Machine-learning estimates for materials that may not exist (not simulated directly):

ML-r2SCAN+rVV10 run on body-centered cubic W(110) on a cubic RuAl(110) substrate finished: contact potential difference = 0.1 eV
ML-r2SCAN+rVV10 run on hexagonal NbAu2(11-20) on a face-centered cubic Th(100) substrate finished: contact potential difference = 1.5 eV
ML-r2SCAN+rVV10 run on tetragonal Sn(101) on an orthorhombic Nb3B4(101) substrate, coincidence cell 2 finished: contact potential difference = 0.2 eV
ML-r2SCAN+rVV10 run on body-centered cubic Nb(110) on an orthorhombic perovskite SrNbO3(100) substrate, coincidence cell 4 finished: contact potential difference = 2.1 eV
ML-r2SCAN+rVV10 run on Pm-3m TbHg(111) on Fm-3m Co2FeGa(100), fit 4 finished: contact potential difference = -0.9 eV
ML-r2SCAN+rVV10 run on tetragonal TiSb2(110) on a hexagonal LiPd(10-11) substrate finished: contact potential difference = 1.1 eV
ML-r2SCAN+rVV10 run on orthorhombic ZrPtGe(001) on a tetragonal Hf3Ge2(100) substrate finished: contact potential difference = 1.3 eV
ML-r2SCAN+rVV10 run on Pm-3m AuZn(110) on P63/mmc PtSn(10-11), fit 2 finished: contact potential difference = 0.1 eV
ML-r2SCAN+rVV10 run on body-centered cubic Li(100) on a cubic YPt3(100) substrate finished: contact potential difference = -2.3 eV
ML-r2SCAN+rVV10 run on P63/mmc Mg(0001) on Im-3m V(110), fit 4 finished: contact potential difference = -1.1 eV
ML-r2SCAN+rVV10 run on tetragonal V8N(100) on a hexagonal WC(10-10) substrate, coincidence cell 4 finished: contact potential difference = -0.6 eV
ML-r2SCAN+rVV10 run on CaF2-type NiSi2(111) on a tetragonal ZrH2(101) substrate finished: contact potential difference = 0.8 eV
ML-r2SCAN+rVV10 run on Im-3m Ta(110) on Fm-3m Ir2P(111) finished: contact potential difference = -0.1 eV
ML-r2SCAN+rVV10 run on pyrochlore Bi2Ru2O7(100) on a hexagonal BaAg5(11-21) substrate finished: contact potential difference = 1.4 eV
ML-r2SCAN+rVV10 run on monoclinic TaAs2(20-1) on a cubic MgPd(111) substrate finished: contact potential difference = 0.8 eV
ML-r2SCAN+rVV10 run on P-3m1 Ni2In3(01-11) on Pnma Pt2Ge3(100), fit 2 finished: contact potential difference = -0.4 eV